Read every value below as a machine-learned estimate of what the stated method would give, not as a calculation or measurement. Some random noise has been added.

Note that the estimated HSE association energy (> 0 is attractive) for neutral pair from neutral constituents for the Li_i-Au_C complex in cubic diamond (C) is 2.90 eV.
We consider the P-C pair (PGa–CGa) in CuAu-type In0.5Ga0.5As (an ordered alloy), for which the estimated HSE pairing energy (neutral pair from neutral constituents, > 0 is attractive) is about 0.73 eV.
In the estimated HSE description of a vacancy of Ga next to Br on N's site in wurtzite GaN (P63mc), the complex binding energy (neutral pair from neutral constituents, positive if bound) is about 6.3 eV.
If estimated HSE is used for a complex of a strontium substitutional on yttrium and a hydrogen interstitial defect (Sr<sub>Y</sub>–H<sub>i</sub>) in cubic Y<sub>2</sub>O<sub>3</sub> (Ia-3, No. 206), the resulting association energy (neutral pair from neutral constituents, > 0 is attractive) is 4.6 eV.
Property: pairing energy for neutral pair from neutral constituents (positive means attraction); system: Ru on Zn's site next to S on Te's site in ZnTe (F-43m); estimated HSE value: 0.29 eV.
Based on estimated HSE, the binding energy (positive if they attract) (between neutral defects) for the W_i–Co_i complex in zinc telluride is estimated at 1.6 eV.
Density functional theory with estimated HSE puts the binding energy Eb for neutral defects (energy cost of separating the pair) for the complex formed by a niobium-on-hafnium substitution and a zirconium interstitial in m-hafnia at 1.0 eV.
At the estimated HSE level, the binding energy (positive if they attract) (between neutral defects) for interstitial C next to interstitial Cr in HfO2 (Pca21) is 4.0 eV.
Question: For the Re-Co pair (Re(Ce)–Co(i)) in ceria (cerium dioxide) (Fm-3m), what is the E_bind for neutral defects (positive = bound) in estimated HSE? Answer: 2.42 eV.
Estimated binding energy (positive if they attract) (between neutral defects) for an interstitial vanadium atom complexed with Be incorporated on the Ga sublattice in zinc-blende GaP (F$\bar{4}$3m) (estimated HSE): about 2.10 eV.
For the binding energy (positive if they attract) (between neutral defects) for a C-on-Ga substitution complexed with a Br-on-As substitution in zinc blende gallium arsenide (F-43m, No. 216), the estimated HSE value is about 1.1 eV.
